Surrogate-model predictions

Q: What does surrogate HSE06 give for As on O's site next to Zn on Sn's site in rutile SnO2 [P42/mnm] (remark: shallow levels aren't counted)?
A: The (1−/2−) charge transition level above the VBM is 2.74 eV.

Task: estimate the ML-predicted HSE06 result for interstitial Li next to interstitial O in zinc-blende SiGe [F-43m] (an ordered alloy).
Answer: E$_{bind}$ for Li$_{\mathrm{i}}^{1+}$ + O$_{\mathrm{i}}^{0}$ -> (Li$_{\mathrm{i}}$-O$_{\mathrm{i}}$)$^{1+}$ (energy cost of separating the pair) 0.35 eV

Q: What does surrogate HSE06 give for La$_{\mathrm{Hf}}$–O$_{\mathrm{i}}$ in HfZrO$_{4}$ [Pc, No. 7] (atomically ordered alloy) (remark: shallow levels aren't counted)?
A: The (1+/1−) charge transition level above the VBM is 1.19 eV.

Q: What does ML-estimated HSE06 give for P on O's site next to Si on Al's site in α-Al2O3 [R-3c] (remark: shallow levels aren't counted)?
A: The (1+/0) charge transition level above the VBM is 3.06 eV.

Task: estimate the ML-predicted HSE06 result for Mn$_{\mathrm{Ga}}$–Nb$_{\mathrm{In}}$ in InGaZnO$_{4}$ [P2/m, No. 10] (atomically ordered alloy) (remark: shallow levels aren't counted).
Answer: (3+/2+) charge transition level above the VBM 0.53 eV

Q: What does ML-predicted HSE06 give for K$_{\mathrm{W}}$–Ti$_{\mathrm{W}}$ in 2H-WS$_{2}$ [P6$_{3}$/mmc, No. 194]?
A: The E$_{bind}$ for K$_{\mathrm{W}}^{1-}$ + Ti$_{\mathrm{W}}^{2-}$ -> (K$_{\mathrm{W}}$-Ti$_{\mathrm{W}}$)$^{3-}$ (energy cost of separating the pair) is 0.09 eV.

Q: What does ML-predicted HSE06 give for Si$_{\mathrm{Sc}}$–C$_{\mathrm{i}}$ in C-type Sc$_{2}$O$_{3}$ (remark: shallow levels aren't counted)?
A: The (3+/1+) charge transition level below the CBM is 2.78 eV.

Q: What does ML-estimated HSE06 give for As$_{\mathrm{Ge}}$–Cl$_{\mathrm{Ge}}$ in Ge-I (remark: shallow levels aren't counted)?
A: The (1+/0) charge transition level above the VBM is 0.46 eV.

Q: What does ML-estimated HSE06 give for B on Hf's site next to Si on O's site in HfO2 [Pca21]?
A: The E$_{bind}$ for neutral defects (energy cost of separating the pair) is 4.68 eV.

Task: estimate the estimated r2SCAN result for phosphorus hopping between interstitial positions in 3C-SiC (q = +1).
Answer: migration barrier 1.86 eV

Task: estimate the estimated HSE06 result for bismuth hopping between interstitial positions in rhombohedral LiTaO$_{3}$ (q = +1).
Answer: migration barrier 1.14 eV

Task: estimate the ML-predicted HSE06 result for K on La's site next to Mg on La's site in rhombohedral LaAlO3 [R-3c].
Answer: E$_{bind}$ for K$_{\mathrm{La}}^{1-}$ + Mg$_{\mathrm{La}}^{1-}$ -> (K$_{\mathrm{La}}$-Mg$_{\mathrm{La}}$)$^{2-}$ (energy cost of separating the pair) 0.47 eV

Task: estimate the estimated HSE06 result for Al on Si's site next to interstitial Fe in alpha-quartz SiO2 [P3221].
Answer: E$_{bind}$ for neutral defects (energy cost of separating the pair) 4.44 eV

Task: estimate the estimated r2SCAN result for sulfur hopping between interstitial positions in diamond-cubic C (q = +2).
Answer: migration barrier 2.49 eV

Task: estimate the ML-predicted r2SCAN result for titanium hopping between interstitial positions in wurtzite BeO (q = +2).
Answer: migration barrier 1.51 eV

Q: What does estimated HSE06 give for S$_{\mathrm{O}}$–Zr$_{\mathrm{i}}$ in m-ZrO$_{2}$ (remark: shallow levels aren't counted)?
A: The (2+/1+) charge transition level above the VBM is 4.25 eV.

Q: What does estimated HSE06 give for As$_{\mathrm{Ga}}$–As$_{\mathrm{Ga}}$ in monoclinic Ga$_{2}$O$_{3}$?
A: The E$_{bind}$ for As$_{\mathrm{Ga}}^{2+}$ + As$_{\mathrm{Ga}}^{2+}$ -> (As$_{\mathrm{Ga}}$-As$_{\mathrm{Ga}}$)$^{4+}$ (energy cost of separating the pair) is -1.25 eV.

Task: estimate the ML-HSE06 result for interstitial Co next to interstitial Li in wurtzite GaN [P63mc].
Answer: E$_{bind}$ for Co$_{\mathrm{i}}^{2+}$ + Li$_{\mathrm{i}}^{1+}$ -> (Co$_{\mathrm{i}}$-Li$_{\mathrm{i}}$)$^{3+}$ (energy cost of separating the pair) -0.76 eV

Task: estimate the estimated HSE06 result for zirconium hopping between interstitial positions in diamond-cubic Si (q = 0).
Answer: migration barrier 2.24 eV

Task: estimate the estimated HSE06 result for Li on Zn's site next to interstitial K in zinc-blende ZnSe [F-43m].
Answer: E$_{bind}$ for Fermi level at the conduction band minimum (energy cost of separating the pair) 0.59 eV

Q: What does ML-HSE06 give for Si$_{\mathrm{Al}}$–Mn$_{\mathrm{i}}$ in wurtzite AlN?
A: The E$_{bind}$ for Si$_{\mathrm{Al}}^{1+}$ + Mn$_{\mathrm{i}}^{1+}$ -> (Si$_{\mathrm{Al}}$-Mn$_{\mathrm{i}}$)$^{2+}$ (energy cost of separating the pair) is -0.4 eV.

Task: estimate the ML-HSE06 result for chromium hopping between interstitial positions in garnet Y$_{3}$Al$_{5}$O$_{12}$ (q = +3).
Answer: migration barrier 1.2 eV

Q: What does ML-estimated HSE06 give for Nb on Si's site next to interstitial Li in β-Si3N4 [P63/m] (remark: shallow levels aren't counted)?
A: The (1+/0) charge transition level above the VBM is 3.24 eV.

Task: estimate the estimated r2SCAN result for diffusion of tellurium-site sulfur via tellurium vacancies in zinc-blende CdTe (q = +2).
Answer: migration barrier 1.12 eV

Q: What does estimated HSE06 give for In$_{\mathrm{Zr}}$–Ni$_{\mathrm{i}}$ in zircon-type ZrSiO$_{4}$ (remark: shallow levels aren't counted)?
A: The (1+/0) charge transition level above the VBM is 2.93 eV.

Task: estimate the ML-predicted HSE06 result for Ni$_{\mathrm{i}}$–Ni$_{\mathrm{i}}$ in 2H-MoS$_{2}$ [P6$_{3}$/mmc, No. 194].
Answer: E$_{bind}$ for Ni$_{\mathrm{i}}^{1+}$ + Ni$_{\mathrm{i}}^{1+}$ -> (Ni$_{\mathrm{i}}$-Ni$_{\mathrm{i}}$)$^{2+}$ (energy cost of separating the pair) -0.38 eV

Task: estimate the ML-predicted HSE06 result for W$_{\mathrm{Ti}}$–Ni$_{\mathrm{i}}$ in anatase (TiO$_{2}$) (remark: shallow levels aren't counted).
Answer: (1+/0) charge transition level above the VBM 3.48 eV

Task: estimate the ML-HSE06 result for diffusion of arsenic-site carbon via arsenic vacancies in zinc-blende AlAs (q = -2).
Answer: migration barrier 2.57 eV

Task: estimate the ML-predicted HSE06 result for Li$_{\mathrm{i}}$–O$_{\mathrm{i}}$ in bixbyite In$_{2}$O$_{3}$ (remark: shallow levels aren't counted).
Answer: (1+/1−) charge transition level above the VBM 1.98 eV

Q: What does estimated HSE06 give for Ba$_{\mathrm{La}}$–Li$_{\mathrm{i}}$ in A-type La$_{2}$O$_{3}$ (remark: shallow levels aren't counted)?
A: The (1+/0) charge transition level above the VBM is 0.58 eV.

Task: estimate the surrogate HSE06 result for Ca on Ga's site next to Zn on Ga's site in zinc-blende GaP [F-43m].
Answer: E$_{bind}$ for Ca$_{\mathrm{Ga}}^{1-}$ + Zn$_{\mathrm{Ga}}^{1-}$ -> (Ca$_{\mathrm{Ga}}$-Zn$_{\mathrm{Ga}}$)$^{2-}$ (energy cost of separating the pair) -0.34 eV

Q: What does ML-predicted r2SCAN give for argon hopping between interstitial positions in wurtzite ZnO (q = 0)?
A: The migration barrier is 0.7 eV.